Formula & Symmetry & Functional & Result \\
\hline
ScNbO4(110) on a PrOI(001) substrate & - & ML-r²SCAN+rVV10 & d_min (film–substrate) 3.17 Å \\
Sc4Al2Sn3Pd & C2/m, #12 & ML-DFT-r2SCAN & formation energy with SOC -0.65 eV atom⁻¹ \\
KLiZrTe3 & P21/m, #11 & ML-r²SCAN+rVV10 & energy difference between the first and second conduction bands 0.11 eV \\
FrRb3O2 & Fm-3m, #225 & ML-r²SCAN+rVV10 & vibrational free energy at 298 K -58 meV per atom \\